CuZnMo2O8 (space group Pmmn, no. 59) / ML-r2SCAN meta-GGA / electron effective mass m* 11.2 m₀
Cs3BaCa2F9 (space group P-3m1, no. 164) / ML-r2SCAN meta-GGA / electron effective mass m* 0.50 m₀
Ag2In2S3Se (space group P212121, no. 19) / ML-r2SCAN+rVV10 / electron effective mass m* 0.141 m₀
Cs2CaCd2Se4 (space group C2/m) / ML-r2SCAN+rVV10 / electron effective mass m* 0.270 m₀